Predictions of a model fitted to DFT for real and hypothetical materials (not calculations).

Compound & Symmetry & System & Method & Remark & Transition level ε(0/-) measured from the VBM [eV] \\
\hline
LaAs2 & P21/c & W on As's site & ML-DFT-HSE06 & further charges may be stable & 0.35 \\
GaAlAsP & R3m & P vacancy & ML-DFT-HSE06 & further charges may be stable & 1.08 \\
monoclinic Na2Sb4O7 & C2/c, monoclinic & potassium dopant on an oxygen site & ML-r2SCAN with HSE06 band edges & further charges may be stable & 2.59 \\
CaBiGaO5 & C2/c & Bi on Ca's site & ML-DD-RSH-CAM & further charges may be stable & 3.74 \\